Estimates, from a fitted model

For each compound: ML-estimated lattice constant [ångströms]; ML-estimated total thermal conductivity [W/mK]
TmMgPd (P-62m): 7.61 17.6
Fe1.69Nb0.2Ni0.9Pd0.21P (I-4): 10.36 3.27
NdZrSb (I4/mmm): 4.258 8.9
Al0.5Ga0.196Fe1.3Ge0.004 (Pm-3m): 4.515 14.0
Er2H6Ir (Fm-3m): 6.027 6.3
LaPd4Al8 (I4/mmm): 8.57 26.9
K2NaGaH6 (R-3m): 8.20 2.06
RhCoP (P4/nmm): 4.912 11.3
EuCo4Ge3Sb9 (Im-3): 9.00 2.62
Rb2LaNb2O7F (P4/mmm): 3.956 1.28
PrTe2Rh2C (I4/mmm): 6.72 3.23
KLaH2Se2O9 (P3121): 7.23 1.36
SrTi2Al2 (P4/nmm): 4.404 9.5
NiEu2PtO5 (P-4b2): 6.85 4.16
TmGaNi6Ge5 (P6/mmm): 6.273 16.5
LaTlGe (I41md): 4.565 1.36
Si2Cu (P4/mmm): 3.595 53
HgSr2Te3 (P-3m1): 5.749 0.62
GdV6Si4 (R-3m): 7.43 9.1
Pb2Al (I4/mcm): 6.59 18.2
Cu2OsO4 (Fd-3m): 9.17 4.20
Sm2W2O7 (Fd-3m): 9.41 3.64
ZrN0.5544C0.0056 (Fm-3m): 5.850 19.5
Co1.54Fe1.46Sn2S2 (R-3m): 5.726 2.23
Ti4.922Ge2.173N0.6342Al0.2718 (P63/mcm): 8.15 6.8
Nb3.5Ge0.5 (Pm-3n): 5.540 10.4
Na2Ga6Se3Te14 (P-3m1): 8.39 0.72
Au0.99Ge0.01 (Fm-3m): 5.754 204
TlCaCO3F (P-62m): 6.57 1.09
Ca2HoSbO6 (Fm-3m): 7.49 3.00
Ag2SrSiTe4 (I-42m): 7.64 0.55
Mn5Si8 (R3m): 5.292 7.8